Estimated by a model fitted to DFT

{"formula": "I41md TaP(001) on Pm-3m TbMg(111)", "xc": "surrogate r2SCAN+rVV10", "interface separation energy [J/m2]": 3.21}